# Values estimated by a neural network for real and hypothetical materials

Pb3LuLi3SeI10 in No. 2 by ML-r²SCAN+rVV10 => effective mass of holes 1.27 mₑ
Al6Ca4PoO12 in No. 14 by ML-r2SCAN meta-GGA => formation energy -3.15 eV atom⁻¹
Mo6YS8 in No. 148, neutral S vacancy, S-rich conditions by ML-r2SCAN meta-GGA => ΔEf 3.24 eV
Ga3W2Se7 in P-6, (11-21) surface by ML-r²SCAN+rVV10 => γ_surf 0.82 J m⁻²
Y–Si–Sc–Al–O glass (19.2 at.% Y, 11.3 at.% Si, 6 at.% Sc, 1.1 at.% Al and 62.3 at.% O) by ML-HSE06 hybrid DFT (remark: a learned potential made the glass) => predicted Eg including tail states 5.48 eV
BiFe4InCr2C3 in No. 44 by ML-r2SCAN meta-GGA => ωp 1.87 eV
ZnMg2TeO6 in No. 148 by ML-r²SCANh => εs 11.2
monolayer SnS/NiSi2 (110) by ML-r²SCAN+rVV10 => unrelaxed work of separation W_sep 0.62 J m⁻²
Hg6Cu7Fe3K3S17 in No. 2 by ML-r2SCAN meta-GGA => effective mass of holes 2.97 mₑ
cubic CrN (100)/tetragonal BaHfN2 (001) junction by ML-r²SCAN+rVV10 with HSE06 band edges => hole barrier from CrN into BaHfN2 0.30 eV
Tl3Fe2Ag6SbS9 in C2, (10-1) surface, from the bulk band edges by ML-HSE06 hybrid DFT => ionization energy 5.63 eV
Nb3Ge5As in C2 by ML-HSE06 hybrid DFT => predicted band gap 0.00 eV
Ga9Rh3Eu2 in No. 63 by ML-r2SCAN meta-GGA => shear modulus of elasticity 63 GPa
Hg2GeO4 in No. 70, substitutional In on the Ge site by ML-r²SCAN+rVV10 with HSE06 band edges (remark: further charges may be stable) => acceptor ionization energy (0/1−) 0.86 eV
amorphous Ta58Y23Si19 oxide by ML-r²SCAN+rVV10 (remark: a learned potential made the glass) => formation energy per atom -3.20 eV atom⁻¹
IrRh2Mo in No. 38 by ML-r2SCAN meta-GGA => ωp 4.69 eV
Mg3SiPN5 in No. 1 by ML-r2SCAN meta-GGA => εs 8.6
Si–Zr–Al–O glass (23.9 at.% Si, 5.8 at.% Zr, 4.4 at.% Al and 65.9 at.% O) by ML-r²SCAN+rVV10 (remark: a learned potential made the glass) => formation energy per atom -3.09 eV atom⁻¹
HgRbBr3 in No. 139 by ML-r²SCAN+rVV10 (remark: without LO-TO splitting) => highest Γ-point phonon frequency 197 cm^-1
chalcopyrite InAuTe2 by ML-DFT (PBEsol) => shear modulus of elasticity 15.2 GPa
amorphous Al63Sr37 oxide by ML-r²SCAN+rVV10 (remark: a learned potential made the glass) => formation energy per atom -3.26 eV atom⁻¹
AlPd5Se in No. 123, one aluminum and one palladium atom with their lattice sites swapped, charge: 0 by ML-r2SCAN meta-GGA => total energy change on exchanging the positions of two nearby atoms 1.57 eV
BiSbSe glass (atomic ratio Bi:Sb:Se = 40:41:19) by ML-r²SCAN+rVV10 (remark: a learned potential made the glass) => ρ 6.83 g cm⁻³
HfCaSiO5 in No. 15 by ML-HSE06 hybrid DFT => predicted band gap 6.63 eV
Ta (110)/Mo2N (101) (anti-anatase structure) by ML-r²SCAN+rVV10 (remark: this method failed a lab check) => W_sep 4.91 J m⁻²
cubic ZrMo2 (110)/cubic ZnS (110) stack by ML-r²SCAN+rVV10 with HSE06 band edges (remark: this method failed a lab check) => Schottky barrier Φn 1.11 eV
Y2Te5Pd2Pt in No. 74 by ML-r²SCAN+rVV10 => shear modulus of elasticity 19.5 GPa
PrCCl in No. 12 by ML-HSE06 with spin-orbit coupling (remark: 4f levels left out) => predicted band gap 0.00 eV
LiPSe2 in Cc, Li vacancy by ML-r²SCAN with HSE06 band edges (remark: further charges may be stable) => acceptor ionization energy (0/1−) 0.37 eV
NaAgGa2Se4 in Pmn21 by ML-r2SCAN meta-GGA => electronic part of the relative permittivity at the r²SCAN level 6.15
Ti9Ta2O10(0001) surface in No. 164 by ML-RPBE => adsorption energy of atomic oxygen at the GGA-RPBE level -1.82 eV
V3Hg2Sr2RbO12 in No. 142, temperature: 300 by ML-r2SCAN meta-GGA => isotopically pure average lattice thermal conductivity at 300 K (r2SCAN, BTE) 1.14 W/mK